The (203) face of C9H6CoN6O2 in C2/m, no. 12 (from the bulk band edges) was studied in ML-r²SCAN+rVV10, where its VBM depth below vacuum equals 5.5 eV.